{"compound": "TlNbB2O6", "space_group": "Pna2_1, No. 33", "method": "ML-DFT (r2SCAN)", "hole eff. mass [m0]": 3.5}